Estimates only: a machine-learned model predicted what each named method would give, and no value below is a calculation or measurement. Some random noise has been added.

Using surrogate r²SCAN+rVV10, we find that the relaxed separation work for the Y(0001)/Mo-terminated CuAl2-type Mo2B(001) interface with chlorine at a coverage of 0.62 ML (remark: this method has passed no lab check, and failed one on pairs that react) is about 1.1 J m⁻².
For the E$_{bind}$ for neutral defects (> 0 is attractive) of a complex of substitutional chlorine and a niobium interstitial defect (Cl$_{Ge}$–Nb$_{i}$) in Ge (germanium), surrogate hybrid DFT (HSE06) yields 2.1 eV.
[surrogate DFT (r2SCAN)] The relaxed adhesion energy (work per area to split the interface, minimized over which surface keeps the impurity) for Cd(0001) on B-terminated aluminium diboride-type NbB2(0001) with 5.2 atoms of carbon per square nanometre between them (remark: not checked against measurements) is 0.1 J m⁻².
The surrogate hybrid DFT (HSE06) data give the incremental binding energy (separate cluster and interstitial minus the combined complex, all neutral) for a single platinum interstitial bound to the vacancy-dopant cluster BeV in Si as about 5.10 eV.
Surrogate hybrid DFT (HSE06) predicts the pair binding energy (neutral defects, energy released on pairing) for a complex of an interstitial hydrogen atom and a barium dopant on a germanium site in zinc-blende SiGe (an ordered alloy) to be about 2.3 eV.
For the H-Si pair (H_i–Si_O) in cassiterite (SnO2), the surrogate hybrid DFT (HSE06) binding energy (positive if they attract) (between neutral defects) is -0.07 eV.
The surrogate hybrid DFT (HSE06) functional places the neutral-interstitial binding energy for an extra palladium atom between lattice sites bound to a dopant-vacancy complex of composition Al2V in diamond-cubic Ge at 3.3 eV.
The table lists the surrogate r²SCAN+rVV10 interfacial work of separation for Sb(0001) deposited over an amount of chlorine equivalent to 2.33 ML on B-terminated aluminium diboride-type ScB2(11-21) (remark: this method has passed no lab check, and failed one on pairs that react) as 0.9 J m⁻².
Modelling the IrGe/Si(111) heterointerface hosting an interstitial platinum atom (remark: an idealized interface) with surrogate DFT (r2SCAN), one finds that the best-site segregation energy (interface minus semiconductor interior) is -1.4 eV.
For the E_b (energy cost of separating the pair) for neutral pair from neutral constituents of the complex formed by substitutional zirconium on the hafnium site and substitutional bromine on the oxygen site in o-HfO2 (Pca21), surrogate hybrid DFT (HSE06) yields about 1.1 eV.
When W(110)/cubic perovskite-type SrMoO3(110) with carbon at a coverage of 0.92 ML between film and substrate (remark: not checked against measurements) is treated with surrogate DFT (r2SCAN), the relaxed adhesion energy (work per area to split the interface, minimized over which surface keeps the impurity) is 1.50 J m⁻².
Applied to the Mg(0001)-on-rock salt-type LiF(110) interface carrying 11.5 atoms/nm² of silicon (remark: not checked against measurements), surrogate DFT (r2SCAN) gives the relaxed work of separation (impurity left on the energetically preferred surface) as 0.4 J m⁻².
We consider a Te–C defect pair (Te_O–C_O) in cubic diindium trioxide, for which the surrogate hybrid DFT (HSE06) binding energy (neutral pair from neutral constituents, positive means attraction) is 1.3 eV.
For the complex binding energy (neutral defects, energy cost of separating the pair) for a Zn_{Si}-Fe_{i} pair in zincblende SiGe (chemically ordered alloy), the surrogate hybrid DFT (HSE06) value is 1.8 eV.
For Li_Si-Ru_i in Si, the pair binding energy (positive means attraction) for neutral defects expected from surrogate hybrid DFT (HSE06) is 2.96 eV.
Evaluating the impurity-modified work of separation for Pd(001) deposited over 1/3 ML of carbon on rhombohedral oxyfluoride-type YOF(0001) (remark: not checked against measurements) with surrogate DFT (r2SCAN) gives about 0.10 J m⁻².
If you need the best-site segregation energy (interface minus semiconductor interior) for interstitial molybdenum at the boundary between SiGe(100) and a film of Y3Si5 (remark: an idealized interface), surrogate DFT (r2SCAN) gives -2.0 eV.
